# Output of a DFT surrogate for real and hypothetical materials

We ran ML-r2SCAN on Mg2SbN3 (space group Cmc21) and found that its e⁻ polaron eff. mass is 0.250 m0.

We ran ML-r2SCAN+rVV10 and r2SCAN on ordered Cd<sub>0.4</sub>Hg<sub>0.6</sub>I<sub>1.2</sub>Cl<sub>0.8</sub> (space group #29) and found that its e⁻ polaron eff. mass is 0.55 m0.

We ran ML-r2SCAN+rVV10 and r2SCAN on AgCdTl<sub>2</sub>GeS<sub>5</sub> (space group #148) and found that its e⁻ polaron eff. mass is 0.95 m0.

When In<sub>2</sub>ZnTe<sub>2</sub>S<sub>2</sub> (space group #5) is calculated with ML-r2SCAN+rVV10 and r2SCAN, the e⁻ polaron eff. mass is 0.173 m0.